# Learned estimates of DFT results for possibly hypothetical materials (not calculations)

ML-HSE06 hybrid DFT run on beryllium carbonate (space group R-3, #148), (01-12) surface plane, from the bulk band edges finished: ionization potential = 9.05 eV
ML-HSE06 hybrid DFT run on Pb2AgLiF6 (space group P-1, #2), (102) surface plane, from the bulk band edges finished: ionization potential = 6.78 eV
ML-HSE06 hybrid DFT run on Pb3SnSe4 (space group Pbam), (101) surface, from the bulk band edges finished: ionization potential = 4.44 eV
ML-r2SCAN meta-GGA run on GaAlThSiO7 (space group P1, #1), (13-1) surface plane, from the bulk band edges finished: ionization potential = 7.55 eV
ML-r2SCAN meta-GGA run on Ti2SrO6 (space group P-31m, #162), (10-10) surface plane, from the bulk band edges finished: ionization potential = 6.62 eV
ML-r2SCAN meta-GGA run on NaTlF4 (space group Cmcm), (110) surface, from the bulk band edges finished: ionization potential = 8.99 eV
ML-HSE06 hybrid DFT run on LaSr2SbO6 (space group P2_1/c, #14), (10-1) surface plane, from the bulk band edges finished: ionization potential = 6.44 eV
ML-HSE06 hybrid DFT run on Sr2CaO3 (space group Fm-3m, #225), (211) surface plane, from the bulk band edges finished: ionization potential = 4.55 eV